ML estimates for known or invented materials

[ML-r²SCAN] Cr2TeO6 (P42/mnm): effective mass of a hole (m*_h) = 6 m_e
[ML-r²SCAN] BaAu3 (Cmcm): ω_p = 3.8 eV
[ML-r²SCAN] Si21.6Ti9.8Sc2.4O66.3 glass (remark: a learned potential made the glass): predicted bandgap with tail states = 3.4 eV
[ML-r²SCAN] Sr2ZrO (110) surface (Cmcm): E_vac − E_F = 2.5 eV
[ML-r²SCAN] Se dissolved in Ir at 800 K: Gibbs free energy of grain boundary segregation = -1.4 eV
[ML-r²SCAN] IrO2/CdS(0001) Schottky contact: specific interface energy γ_i = 0.1 J m-2
[ML-r²SCAN] W3O (110) surface (Cmmm): surface energy = 2.2 J m-2
[ML-r²SCAN with HSE06's shift] Te18.7Sr11.9Si6.7O62.7 glass (remark: a learned potential made the glass; this method failed a lab check): predicted Tauc gap = 3.9 eV